| formula | space group | case | method | remark | result |
|---|---|---|---|---|---|
| monoclinic Si2VSe6 | C2/m | - | ML-r2SCAN+rVV10 | - | bulk modulus 29 GPa |
| orthorhombic strontium copper indium oxide (Sr4Cu2In2O9) | Pmmm | (012)-oriented surface | ML-DFT (r2SCAN) | - | work function 4.1 eV |
| HfH2(101)/Gd2BiO2(001) interface | - | - | ML-r2SCAN+rVV10 | this method failed a lab check | work of separation 2.1 J/m² |
| BaZrO3(110) on an orthorhombic ThOSe(111) substrate | - | - | ML-r2SCAN+rVV10 with HSE06 band edges | - | valence offset (film less substrate) -2.9 eV |
| monoclinic Rb2TlBi intermetallic | P21/m | - | ML-r2SCAN+rVV10 | - | mean electron mass 0.4 electron masses |
| cubic scandium nitride | Fm-3m | H interstitial (H_i), in the growth limit that most favours this defect | ML-r2SCAN with HSE06 band edges | further charges may be stable | formation energy with Fermi level in mid gap 1.2 eV |
| orthorhombic Ca4SnSiO4 | Pmn21 | - | ML-hybrid DFT (HSE06) | - | electronic permittivity 6.2 |
| monoclinic CaLa7Al21Ga3Os8 | P2/m | - | ML-r2SCAN+rVV10 | - | bulk modulus 108 GPa |
| InPaO4 | I41/amd | - | ML-r2SCAN, quasi-harmonic to first order | - | mean linear thermal expansion at 300 K by r2SCAN 9 10⁻⁶/K |
| triclinic tungsten molybdenum tin oxide (WMoSn2O6) | P1 | - | ML-r2SCAN+U and HSE06 | - | electronic permittivity 6.5 |
| hexagonal Rb6As2Pd3S9(11-22) surface | P6322 | from the bulk band edges | ML-DFT (r2SCAN) | - | ionization potential 4.4 eV |
| Sr2BeSbAs | I4122 | - | ML-r2SCAN+rVV10 | - | energy of formation -1.0 eV per atom |
| WSi2 on InGaAs2(110) | - | - | ML-DFT (r2SCAN) | - | interface energy 1.9 J/m² |
| amorphous Si32Sb23Se45 | - | - | ML-r2SCAN+D3 | a learned potential made the glass | formation energy -0.2 eV/atom |
| orthorhombic Ac6ZnCdSe9S4 | Pnma | - | ML-HSE06, on the structure from r2SCAN | - | electronic permittivity in HSE06 7.2 |
| amorphous Sn57Al30Si13 oxide | - | - | ML-DFT (r2SCAN) | a learned potential made the glass | static dielectric constant 12 |